Estimates, from a fitted model

Columns: ML-estimated Debye θ [K]; ML-estimated thermal conductivity [W/(m K)]; ML-estimated T_m [kelvins]
B<sub>4</sub>PN: 996 44 1900
RhCrP [Pnma]: 400 5.3 1700
Cs3Re1.8Nb0.2Cl10O [I4/mmm]: 130 0.62 690
elemental fluorine: 157 2.3 78
Pt<sub>4</sub>Sr<sub>3</sub>Ge<sub>4</sub>: 231 10 1500
Zr<sub>2</sub>Ni<sub>0.56</sub>Fe<sub>0.44</sub>: 230 6.7 1300
Y<sub>2</sub>Cr<sub>0.06</sub>Ga<sub>0.94</sub>SbO<sub>7</sub>: 546 2.3 2000
TiSiNi2: 373 11 1800
ErCa<sub>2</sub>Ge<sub>2</sub>: 303 4.8 1700
Zr<sub>0.59</sub>W<sub>0.41</sub> [Im-3m]: 249 17 2300
AlZn2Ga3Sb2S5: 285 2.3 1200
IrSnTe: 294 6.9 1600
Dy5Co19As12: 352 4.4 1500
Tb<sub>2</sub>Tm<sub>2</sub>C<sub>3</sub>: 287 6.1 2000
Rh<sub>3</sub>Eu: 232 18 1700
EuNi4P12: 484 6.7 1300
Y2CoIr8: 281 14 2200
Ag<sub>2</sub>Sr<sub>2</sub>C: 219 1.7 1200
Ni<sub>5</sub>ZnMg<sub>2</sub>B<sub>2</sub>: 438 35 1400
Pd<sub>1.15</sub>Au<sub>2.85</sub>: 199 190 1300
InCo: 303 25 1300
Ir<sub>2</sub>YSr<sub>3</sub>O<sub>9</sub>: 356 2.1 1900
thulium hafnate: 455 1.8 2600
Pt<sub>3</sub>Sn<sub>4</sub>Ce<sub>3</sub>: 228 1.6 1700
Ru<sub>4</sub>CeTb: 191 12 1700
Cu<sub>6</sub>Eu<sub>2</sub>As<sub>5</sub>: 232 11 1200
Ce5SiSn2.85Se0.15 [P63/mcm]: 202 0.9 1600
Zr<sub>5</sub>Ge<sub>1.7</sub>Ru<sub>1.3</sub>: 314 9 2000
Nb<sub>6</sub>TmSb<sub>6</sub>: 320 4.9 1900
P<sub>4</sub>Se<sub>2</sub>S: 169 1.9 520
SrH2O2: 337 8 1000
Ta2V3Si: 406 14 2300